# Estimates from a network trained on simulations for possibly hypothetical materials

ML-r²SCAN with HSE06's shift run on amorphous Fe46Al44B10 oxynitride with 23% N (remark: a learned potential made the glass; this method failed a lab check) finished: estimated E_Tauc = 3.8 eV
ML-r²SCAN with HSE06's shift run on tin zinc silicon oxide glass (Sn0.69Zn0.23Si0.08O1.77) (remark: a learned potential made the glass; this method failed a lab check) finished: estimated E_Tauc = 2.4 eV
ML-r²SCAN with HSE06's shift run on La-As glass (42 at.% As, balance La) (remark: a learned potential made the glass; this method failed a lab check) finished: estimated E_Tauc = 2.2 eV
ML-r²SCAN with HSE06's shift run on niobium tantalum lanthanum oxide glass (Nb0.55Ta0.27La0.18O2.32) (remark: a learned potential made the glass; this method failed a lab check) finished: estimated E_Tauc = 4.4 eV
ML-r²SCAN with HSE06's shift run on amorphous Al oxynitride with 49% N (remark: a learned potential made the glass; this method failed a lab check) finished: estimated E_Tauc = 4.1 eV
ML-r²SCAN with HSE06's shift run on boron hafnium silicon oxide glass (B0.41Hf0.3Si0.29O1.795) (remark: a learned potential made the glass; this method failed a lab check) finished: estimated E_Tauc = 6.2 eV
ML-r²SCAN with HSE06's shift run on lanthanum tantalum oxide glass (La0.55Ta0.45O1.95) (remark: a learned potential made the glass; this method failed a lab check) finished: estimated E_Tauc = 5.1 eV
ML-r²SCAN with HSE06's shift run on amorphous W54Ba46 oxide (remark: a learned potential made the glass; this method failed a lab check) finished: estimated E_Tauc = 4.7 eV
ML-r²SCAN with HSE06's shift run on amorphous Al57La16Si16Zn11 oxide (remark: a learned potential made the glass; this method failed a lab check) finished: estimated E_Tauc = 5.9 eV
ML-r²SCAN with HSE06's shift run on amorphous Ni69Zn21Ti10 oxide (remark: a learned potential made the glass; this method failed a lab check) finished: estimated E_Tauc = 3.8 eV
ML-r²SCAN with HSE06's shift run on Se-As-Ag-Hf glass (34 at.% As, 10 at.% Ag and 9 at.% Hf, balance Se) (remark: a learned potential made the glass; this method failed a lab check) finished: estimated E_Tauc = 1.2 eV
ML-r²SCAN with HSE06's shift run on hafnium titanium lanthanum oxide glass (Hf0.64Ti0.25La0.11O1.945) (remark: a learned potential made the glass; this method failed a lab check) finished: estimated E_Tauc = 4.4 eV
ML-r²SCAN with HSE06's shift run on silicon boron aluminum yttrium oxide glass (Si0.63B0.16Al0.12Y0.09O1.815) (remark: a learned potential made the glass; this method failed a lab check) finished: estimated E_Tauc = 6.8 eV
ML-r²SCAN with HSE06's shift run on (Y0.7Al0.3)2O3 glass (remark: a learned potential made the glass; this method failed a lab check) finished: estimated E_Tauc = 5.5 eV
ML-r²SCAN with HSE06's shift run on Si25.4Y14B3O20.2N37.4 glass (remark: a learned potential made the glass; this method failed a lab check) finished: estimated E_Tauc = 4.2 eV
ML-r²SCAN with HSE06's shift run on amorphous O39Si35Ba26 oxide (remark: a learned potential made the glass; this method failed a lab check) finished: estimated E_Tauc = 5.8 eV
ML-r²SCAN with HSE06's shift run on amorphous Hf93Nb7 oxide (remark: a learned potential made the glass; this method failed a lab check) finished: estimated E_Tauc = 4.6 eV
ML-r²SCAN with HSE06's shift run on titanium silicon boron oxide glass (Ti0.67Si0.19B0.14O1.93) (remark: a learned potential made the glass; this method failed a lab check) finished: estimated E_Tauc = 4.2 eV
ML-r²SCAN with HSE06's shift run on amorphous La77Al23 oxide (remark: a learned potential made the glass; this method failed a lab check) finished: estimated E_Tauc = 5.2 eV
ML-r²SCAN with HSE06's shift run on Si24.4Ca9.4Al6.9O40.9N18.4 glass (remark: a learned potential made the glass; this method failed a lab check) finished: estimated E_Tauc = 5.4 eV
ML-r²SCAN with HSE06's shift run on gallium silicon indium germanium oxide glass (Ga0.48Si0.24In0.15Ge0.13O1.685) (remark: a learned potential made the glass; this method failed a lab check) finished: estimated E_Tauc = 3.7 eV
ML-r²SCAN with HSE06's shift run on amorphous Ge56In16Se28 (remark: a learned potential made the glass; this method failed a lab check) finished: estimated E_Tauc = 0.4 eV
ML-r²SCAN with HSE06's shift run on (Al0.62Sc0.25La0.13)2O3 glass (remark: a learned potential made the glass; this method failed a lab check) finished: estimated E_Tauc = 6.0 eV
ML-r²SCAN with HSE06's shift run on amorphous Hf68Sr20Ti12 oxide (remark: a learned potential made the glass; this method failed a lab check) finished: estimated E_Tauc = 4.6 eV
ML-r²SCAN with HSE06's shift run on amorphous Al63Ba24Y8Sr5 oxide (remark: a learned potential made the glass; this method failed a lab check) finished: estimated E_Tauc = 5.4 eV
ML-r²SCAN with HSE06's shift run on Te19.9Al19.1O45.7N15.2 glass (remark: a learned potential made the glass; this method failed a lab check) finished: estimated E_Tauc = 3.3 eV
ML-r²SCAN with HSE06's shift run on amorphous Si23Ta7Se47Te23 (remark: a learned potential made the glass; this method failed a lab check) finished: estimated E_Tauc = 1.4 eV
ML-r²SCAN with HSE06's shift run on amorphous Y₀.₇₈Hf₀.₂₂O₀.₇₇₂N₀.₅₅₉ (remark: a learned potential made the glass; this method failed a lab check) finished: estimated E_Tauc = 3.2 eV
ML-r²SCAN with HSE06's shift run on Ge-Se-Te glass (37 at.% Se and 12 at.% Te, balance Ge) (remark: a learned potential made the glass; this method failed a lab check) finished: estimated E_Tauc = 0.6 eV
ML-r²SCAN with HSE06's shift run on Se-Ge-Sb-Ga glass (28 at.% Ge, 20 at.% Sb and 16 at.% Ga, balance Se) (remark: a learned potential made the glass; this method failed a lab check) finished: estimated E_Tauc = 0.6 eV
ML-r²SCAN with HSE06's shift run on B29.1Mg10.9Bi5.5O38.2N16.4 glass (remark: a learned potential made the glass; this method failed a lab check) finished: estimated E_Tauc = 4.1 eV
ML-r²SCAN with HSE06's shift run on silicon boron magnesium oxide glass (Si0.58B0.27Mg0.15O1.715) (remark: a learned potential made the glass; this method failed a lab check) finished: estimated E_Tauc = 7.1 eV